Estimates, from a fitted model

For each compound: ML-estimated Poisson's ratio; ML-estimated volume per atom [Å³]; ML-estimated melting point [K]
La2.8Ho0.2SbO7 is 0.28 14.80 2300
Cu2Ga0.12Ge0.88Se3 is 0.27 21.7 1000
CGeMn2 is 0.26 11.32 1400
TaVZr is 0.37 18.60 1900
HC2Cl7 is 0.28 22.2 250
Ni6P is 0.33 10.84 1400
CI3 is 0.27 36.1 360
Rh2PbCe is 0.36 19.89 1600
Gd0.15Ho2.85O7Ta is 0.26 13.16 2500
YNa2F5 is 0.28 13.24 1100
Al2In is 0.38 19.84 690
Cl2F9 is 0.28 15.22 160
WPt3CaO7 is 0.34 12.17 1500
Sc0.98Ce0.02Fe2 is 0.28 14.55 1600
In6V6Tb is 0.25 18.43 1500
HfN0.8836O0.0564 is 0.26 11.66 3400
Pm2SrAl2O7 is 0.23 11.60 2100
HfC0.6769Nb0.2901 is 0.27 15.19 2900
NbSn5 is 0.30 24.2 890
Pt2Ru is 0.30 14.53 2100
Ni4HoSb is 0.33 14.49 1600
Ag2La is 0.38 24.0 1200
Ba3RhS3N3 is 0.30 23.2 1300
GeC is 0.16 11.92 2000